Surrogate-model predictions for known or invented materials (not first-principles results).

ML-r2SCAN meta-GGA run on ScWAs3 [Cm, No. 8], (010) slab finished: work function φ = 4.52 eV
ML-r2SCAN meta-GGA run on Li2CuSnGaSe5 [C2221], (201) surface finished: specific surface energy = 0.42 J m⁻²